Estimates, from a fitted model

For each compound: ML-estimated fundamental band gap [eV]; ML-estimated dielectric constant; ML-estimated bulk modulus [GPa]; ML-estimated thermal conductivity [W/mK]
SnGa2Li2S6 = 3.13 8.6 33.0 2.45
NaRb2VCl6 = 2.60 6.4 21.6 1.00
MoCaPb2O6 = 2.81 37.4 61 1.41
AlAg0.4H0.6O2 = 4.23 8.9 136 4.43
FeNaC3N3 = 3.42 6.2 28.7 3.51
Bi2Te1.1Se1.9 = 0.24 100 42.0 1.02
Ag3BiO4 = 1.01 13.7 94 1.34
CsSn0.53Ge0.47Br3 = 1.96 20.0 16.9 0.442
Cd2Na2S3 = 2.68 10.7 35.9 1.58
Ru0.7Ge0.3O2 = 0.63 21.1 251 14.7
Hg3LaNbS3Se4 = 1.64 21.6 38.7 0.378
FeH8Br3O13 = 2.95 6.6 27.0 1.58
In3CeAs2O9 = 2.72 16.5 106 1.93
AlAs0.98Sb0.02 = 2.09 10.3 74 42.4
Tb2GeS8P2Se2 = 2.53 10.6 38.5 1.26
In0.034Ga0.136ZrSe2 = 0.76 23.7 53 1.41